# Approximate values from a learned model for possibly hypothetical materials (not calculations)

NbGeS glass (atomic ratio Nb:Ge:S = 39:6:55) was studied in ML-r2SCAN with HSE06's shift (remark: a learned potential made the glass; this method failed a lab check), where its predicted E$_{g}$ (Tauc) equals 2.2 eV. amorphous As56Se44 was studied in ML-r2SCAN with HSE06's shift (remark: a learned potential made the glass; this method failed a lab check), where its predicted E$_{g}$ (Tauc) equals 1.3 eV. amorphous Si69Mo17Fe14 oxynitride with 46% N was studied in ML-r2SCAN with HSE06's shift (remark: a learned potential made the glass; this method failed a lab check), where its predicted E$_{g}$ (Tauc) equals 3.5 eV. Within ML-r2SCAN with HSE06's shift, amorphous Na40Sr30Si30 oxide (remark: a learned potential made the glass; this method failed a lab check) is found to have a predicted E$_{g}$ (Tauc) of 4.8 eV. amorphous Sn64Al36 oxide was studied in ML-r2SCAN with HSE06's shift (remark: a learned potential made the glass; this method failed a lab check), where its predicted E$_{g}$ (Tauc) equals 2.8 eV. Within ML-r2SCAN with HSE06's shift, Al–Si–Ca–O glass (25.8 at.% Al, 10 at.% Si, 2.7 at.% Ca and 61.5 at.% O) (remark: a learned potential made the glass; this method failed a lab check) is found to have a predicted E$_{g}$ (Tauc) of 6.0 eV. Nb–Hf–Si–O glass (20.6 at.% Nb, 7.2 at.% Hf, 2.1 at.% Si and 70.1 at.% O) was studied in ML-r2SCAN with HSE06's shift (remark: a learned potential made the glass; this method failed a lab check), where its predicted E$_{g}$ (Tauc) equals 4.3 eV. GeAsTe glass (atomic ratio Ge:As:Te = 21:16:63) was studied in ML-r2SCAN with HSE06's shift (remark: a learned potential made the glass; this method failed a lab check), where its predicted E$_{g}$ (Tauc) equals 0.6 eV. amorphous Zr87C13 oxide was studied in ML-r2SCAN with HSE06's shift (remark: a learned potential made the glass; this method failed a lab check), where its predicted E$_{g}$ (Tauc) equals 5.0 eV. amorphous W50Y31Fe19 oxide was studied in ML-r2SCAN with HSE06's shift (remark: a learned potential made the glass; this method failed a lab check), where its predicted E$_{g}$ (Tauc) equals 4.2 eV. Within ML-r2SCAN with HSE06's shift, glassy AgAs (atomic ratio Ag:As = 72:28) (remark: a learned potential made the glass; this method failed a lab check) is found to have a predicted E$_{g}$ (Tauc) of 1.4 eV. Within ML-r2SCAN with HSE06's shift, Si–La–O glass (27.3 at.% Si, 7.3 at.% La and 65.5 at.% O) (remark: a learned potential made the glass; this method failed a lab check) is found to have a predicted E$_{g}$ (Tauc) of 6.6 eV. Within ML-r2SCAN with HSE06's shift, Si–Ti–Mg–Al–O glass (16.6 at.% Si, 9 at.% Ti, 6.1 at.% Mg, 4.3 at.% Al and 63.9 at.% O) (remark: a learned potential made the glass; this method failed a lab check) is found to have a predicted E$_{g}$ (Tauc) of 4.6 eV. Within ML-r2SCAN with HSE06's shift, amorphous Mg50Ti30B20 oxide (remark: a learned potential made the glass; this method failed a lab check) is found to have a predicted E$_{g}$ (Tauc) of 4.4 eV. Within ML-r2SCAN with HSE06's shift, Hf–Ta–Ti–O glass (18.6 at.% Hf, 11 at.% Ta, 1.9 at.% Ti and 68.5 at.% O) (remark: a learned potential made the glass; this method failed a lab check) is found to have a predicted E$_{g}$ (Tauc) of 4.6 eV. Si–Ba–Ge–O glass (30.3 at.% Si, 2 at.% Ba, 1.7 at.% Ge and 66 at.% O) was studied in ML-r2SCAN with HSE06's shift (remark: a learned potential made the glass; this method failed a lab check), where its predicted E$_{g}$ (Tauc) equals 6.5 eV. Within ML-r2SCAN with HSE06's shift, InGeSe glass (atomic ratio In:Ge:Se = 25:37:38) (remark: a learned potential made the glass; this method failed a lab check) is found to have a predicted E$_{g}$ (Tauc) of 0.4 eV. amorphous Ge15S21Te64 was studied in ML-r2SCAN with HSE06's shift (remark: a learned potential made the glass; this method failed a lab check), where its predicted E$_{g}$ (Tauc) equals 0.7 eV. Si–Zr–Ba–O glass (19.9 at.% Si, 10.5 at.% Zr, 4.5 at.% Ba and 65.2 at.% O) was studied in ML-r2SCAN with HSE06's shift (remark: a learned potential made the glass; this method failed a lab check), where its predicted E$_{g}$ (Tauc) equals 5.8 eV. Hf–Mg–Si–O glass (18.7 at.% Hf, 11.9 at.% Mg, 6.7 at.% Si and 62.7 at.% O) was studied in ML-r2SCAN with HSE06's shift (remark: a learned potential made the glass; this method failed a lab check), where its predicted E$_{g}$ (Tauc) equals 5.8 eV. amorphous As45Sb14Te26Se15 was studied in ML-r2SCAN with HSE06's shift (remark: a learned potential made the glass; this method failed a lab check), where its predicted E$_{g}$ (Tauc) equals 0.8 eV. Si–Li–Al–O glass (24.7 at.% Si, 13.8 at.% Li, 2 at.% Al and 59.4 at.% O) was studied in ML-r2SCAN with HSE06's shift (remark: a learned potential made the glass; this method failed a lab check), where its predicted E$_{g}$ (Tauc) equals 6.8 eV. Within ML-r2SCAN with HSE06's shift, amorphous La74Zn22Si4 oxide (remark: a learned potential made the glass; this method failed a lab check) is found to have a predicted E$_{g}$ (Tauc) of 4.6 eV. Within ML-r2SCAN with HSE06's shift, amorphous As43Si57 (remark: a learned potential made the glass; this method failed a lab check) is found to have a predicted E$_{g}$ (Tauc) of 1.3 eV.